Surrogate-model predictions (not simulated directly):

Calculations on gallium-antimony-tellurium glass (6 at.% Ga, 16 at.% Sb and 78 at.% Te) with ML-r2SCAN+D3 (remark: a learned potential made the glass) yield an estimated gap without tail states of 0.9 eV. With ML-HSE06, we obtain for B_Sb in Al₄GeSb₂Te (I4̄2m, no. 121) (remark: further charges may be stable) a transition level above valence band (0/-1) of 0.1 eV. With ML-r2SCAN+rVV10, we obtain for Si₂₂.₈Ti₈Ca₃.₈O₆₅.₄ glass (remark: a learned potential made the glass) a density of 2.6 g/cm³. Calculations on Mo_Ga in ordered Ga₀.₂₅Al₀.₇₅N (P4̄3m, no. 215) with ML-HSE06 (remark: further charges may be stable) yield a transition level above valence band (+1/0) of 3.2 eV. Calculations on β-Ga₂O₃ (001) contacted by Pt₃Si with ML-r²SCAN yield an interface energy of 1.1 J/m². With ML-r²SCAN, we obtain for one mercury and one barium atom with their lattice sites swapped in HgBaS₂ (R3m, no. 160) (charge: 0) an energy to exchange two nearby atoms of 1.7 eV. Calculations on largely disordered Tl₃Ni on amorphous Al₂O₃, with 7 O/nm² at the interface with ML-r²SCAN (remark: a learned potential made the glass) yield a unrelaxed work of separation of 2.0 J/m². Calculations on Ge₃₀Mg₈O₅₀.₃N₁₁.₈ glass with ML-r2SCAN+rVV10 (remark: a learned potential made the glass) yield a formation energy of -1.6 eV/atom.